ML estimates for known or invented materials.

Calculations on monoclinic Cd2Si2SbAs3 (C2) with ML-r²SCAN+rVV10 yield a mean lattice thermal conductivity with one isotope of each element at 300 K by the Boltzmann equation in r2SCAN of 6.0 W/(m K).

Calculations on orthorhombic ZnInSbTe (Pca21) with ML-DFT (r2SCAN) yield a mean lattice thermal conductivity with one isotope of each element at 300 K by the Boltzmann equation in r2SCAN of 6.9 W/(m K).

Calculations on BaAu2SnTe4 (C2221) (at 300 K) with ML-DFT (r2SCAN) yield an isotopically pure lattice thermal conductivity of 0.50 W/(m K).

With ML-r²SCAN+U+rVV10, we obtain for K4CaVO5 (P3121) (at 300 K) an isotopically pure lattice thermal conductivity of 1.27 W/(m K).

Calculations on orthorhombic Al2SnS4 (Pnma) (at 300 K) with ML-DFT (r2SCAN) yield an isotopically pure lattice thermal conductivity of 1.90 W/(m K).

With ML-DFT (r2SCAN), we obtain for BaMo2O4(PO4)2 (P21/c) (at 300 K) an isotopically pure lattice thermal conductivity of 1.53 W/(m K).

With ML-DFT (r2SCAN), we obtain for rhombohedral ZnBiAsSe (R3m) a mean lattice thermal conductivity with one isotope of each element at 300 K by the Boltzmann equation in r2SCAN of 3.8 W/(m K).

Calculations on Ca4AlRuO8 (Cmmm) (at 300 K) with ML-DFT (r2SCAN) yield an isotopically pure lattice thermal conductivity of 4.9 W/(m K).